These calculated values have been blurred a little, so none is exact

* monoclinic ZrO2 (#14), germanium–magnesium complex (Ge_Zr–Mg_Zr): approximate DFT-HSE06 (remark: the host may rearrange around Ge_Zr–Mg_Zr(0)) (0/2-) thermodynamic transition level above the valence band edge 1.11 eV